Properties predicted by machine learning for known or invented materials:

Q: What does ML-r2SCAN give for the gold lead indium sulfide Au2PbIn2S5 [Cm] (temperature: 300 K)?
A: The lattice thermal conductivity in 100 nm grains is 0.65 W/(m K).

Task: estimate the ML-r2SCAN result for ordered Al0.375In0.25Ga0.375P [I4/m] (temperature: 300 K).
Answer: lattice thermal conductivity in 100 nm grains 5.5 W/(m K)